These calculated values have been blurred a little, so none is exact

{"compound": "silicon carbide", "space_group": "P63mc, No. 186", "system": "V(Si)-mediated P(Si) diffusion, 4H, doubly negative, unpaired electrons: 1", "method": "approximate HSE06", "2D migration barrier in the (0 0 1) plane [eV]": 3.54}
{"compound": "monoclinic HfO2", "space_group": "P21/c", "system": "La on Hf's site next to interstitial Li", "method": "approximate HSE06", "remark": "the host may rearrange around La_Hf(+1)", "binding energy E_b (isolated defects minus complex) for (La(Hf)-Li(i))⁺² formed from La(Hf)⁺¹ + Li(i)⁺¹ [eV]": 0.44}